Provenance: each value below was estimated by a machine-learned model emulating the named method, and none was calculated or measured. Some random noise has been added.

We report the ML-estimated HSE06 binding energy (neutral pair relative to its separate neutral parts, positive if bound) for Sc on the Si sublattice in the first coordination shell of a monovacancy in silicon as about 3.34 eV.
With ML-estimated r2SCAN, the segregation energy (negative when the best interface site is more stable than a site inside the semiconductor) for the Hf_i defect at the interface between BaGe6 (relaxed from COD 4341768) and Si(110) (remark: an idealized interface) is -1.6 eV.
As for the Si_Ge substitutional defect in the interfacial region of MoSi2/Ge(111) (remark: an idealized interface), the segregation energy (final minus initial energy as the dopant leaves the semiconductor interior for the best interface site) with ML-estimated r2SCAN comes out at about -0.17 eV.
For a system consisting of Be substituting for Si at the interface that Si(001) forms with Ca (remark: an idealized interface), the ML-estimated r2SCAN interface segregation energy (lowest-energy interface site minus semiconductor bulk site) is -2.18 eV.
Result for the Cd(0001)/Al-ended Ti2AlN(0001) (211 MAX structure) junction incorporating 7.5e14 F atoms per square centimetre (remark: this method has passed no lab check, and failed one on pairs that react), ML-estimated r2SCAN+rVV10 level, work of separation: 1.0 J/m².
In ML-estimated r2SCAN+rVV10, the work of separation (relaxed separated slabs minus the joined interface, per unit area, with the impurity on its preferred side) associated with RuAl(110) on SrHfO3(001) (orthorhombic perovskite structure) with a sheet density of 4.3e14 B atoms per cm² between them (remark: this method failed a lab check: a work of adhesion's change between two substrates) is about 2.2 J/m2.
